These calculated values have been blurred a little, so none is exact

Formula; Symmetry; Case; Method; Remark; Result
bulk 2H-MoS2; -; Ti-on-Mo substitution as a nearest neighbour of the N_S substitutional defect; approximate HSE06; -; transition level above valence band (-1/-2) 0.91 eV
wurtzite AlN; -; first-neighbour pair formed by S on the N sublattice and a vacancy on the N sublattice; approximate HSE06; S_N–v_N(+4) may not be converged; thermodynamic charge transition level (+4/+3) from the valence band 0.2 eV
monoclinic HfO2; P21/c; Ca_Hf-N_O pair; approximate HSE06; -; position of the 0/-2 level above the VBM 2.58 eV
diamond cubic Si; Fd-3m; Al occupying one Si site and a single Si vacancy side by side; approximate HSE06; -; +1/0 thermodynamic level (from VBM) -0.12 eV
4H-SiC; P63mc; first-neighbour pair formed by F occupying one C site and the P_C substitutional defect; approximate HSE06; F_C–P_C(+4) may not be converged; position of the +4/+2 level above the VBM 0.29 eV
m-ZrO2; -; Ti on Zr's site; approximate HSE06; -; +1/0 level relative to the VBM 0.17 eV
zinc-blende GaAs; -; In_Ga substitutional defect as a nearest neighbour of the Ga vacancy; approximate HSE06; In_Ga–v_Ga can rearrange into a lower defect; transition level above valence band (0/-1) 0.33 eV
bixbyite Y2O3; -; Ca at an Y site paired with a Hf_Y substitution; approximate HSE06; -; 0/-1 level, VBM-referenced 4.96 eV
hexagonal BN; -; complex of a B atom occupying a N site and Mg in place of one B atom; approximate HSE06; -; transition level above valence band (+2/+1) 2.4 eV
zinc-blende SiGe; F-43m; vacancy of Si next to interstitial O, an ordered alloy; approximate HSE06; "v_Si–O_i(-1) can rearrange into a lower defect; v_Si–O_i(-2) can rearrange into a lower defect"; transition level for -1/-2 relative to the VBM 0.83 eV
hafnon (HfSiO4); -; La_Hf substitution; approximate HSE06; -; ε(+1/0) referenced to the valence band edge 0.3 eV
rock-salt MgO; -; 1NN complex of B substituting for Mg with B on the Mg sublattice; approximate HSE06; -; thermodynamic +2/0 level above the valence band 3.85 eV
β-Si3N4; -; single C atom replacing Si and O at a site normally held by N on neighbouring sites; approximate HSE06; -; thermodynamic -1/-2 level above the valence band 4.51 eV
crystalline InGaZnO4, with Ga and Zn ordered in rows; -; nearest-neighbour configuration of a single O vacancy and Sn on the In sublattice; approximate HSE06; -; +3/+1 charge-state transition energy above the VBM 2.45 eV
α-Al2O3; -; Y_Al substitutional defect as a nearest neighbour of the N_O substitutional defect; approximate HSE06; the host may rearrange around N_O–Y_Al(+3); +3/+1 ionization level above the VBM 1.5 eV